single-layer MoSe2 supported on Ti2CCl2 | ML-r2SCAN+rVV10 with HSE06 band edges (remark: this method failed a lab check) | electron barrier: 0.9 eV